Approximate values from a learned model for known or invented materials:

ML-r²SCAN run on WZr on amorphous SiO2 (remark: a learned potential made the glass; this method failed a lab check) finished: effective metal work function = 3.7 eV
ML-r²SCAN run on crystalline Ta3HfN4 on amorphous HfO2 with 4.5 O/nm² between them (remark: a learned potential made the glass; this method failed a lab check) finished: effective metal work function = 4.5 eV
ML-r²SCAN run on crystalline Sc3Ag gate on amorphous HfO2, with 2 interfacial O atoms per nm² (remark: a learned potential made the glass; this method failed a lab check) finished: effective metal work function = 3.4 eV
ML-r²SCAN run on SrNi gate on amorphous SiO2 (remark: a learned potential made the glass; this method failed a lab check) finished: effective metal work function = 2.9 eV
ML-r²SCAN run on Bi3Ta gate on amorphous SiO2 (remark: a learned potential made the glass; this method failed a lab check) finished: effective metal work function = 4.1 eV
ML-r²SCAN run on Bi3Mn gate on amorphous Al2O3, with 2 interfacial O atoms per nm² (remark: a learned potential made the glass; this method failed a lab check) finished: effective metal work function = 4.7 eV
ML-r²SCAN run on crystalline TiN gate on amorphous HfO2 (remark: a learned potential made the glass; this method failed a lab check) finished: effective metal work function = 3.7 eV
ML-r²SCAN run on RuTa on amorphous HfSiO4 with 7 O/nm² between them (remark: a learned potential made the glass; this method failed a lab check) finished: effective metal work function = 4.9 eV
ML-r²SCAN run on crystalline TaTl gate on amorphous HfO2 (remark: a learned potential made the glass; this method failed a lab check) finished: effective metal work function = 3.9 eV
ML-r²SCAN run on largely disordered SnZr gate on amorphous ZrO2, with 4.5 interfacial O atoms per nm² (remark: a learned potential made the glass; this method failed a lab check) finished: effective metal work function = 3.7 eV
ML-r²SCAN run on crystalline Zr3AlSc4 gate on amorphous HfO2, with 4.5 interfacial O atoms per nm² (remark: a learned potential made the glass; this method failed a lab check) finished: effective metal work function = 3.4 eV
ML-r²SCAN run on crystalline Ta3Zr on amorphous HfO2 with 2 O/nm² between them (remark: a learned potential made the glass; this method failed a lab check) finished: effective metal work function = 3.7 eV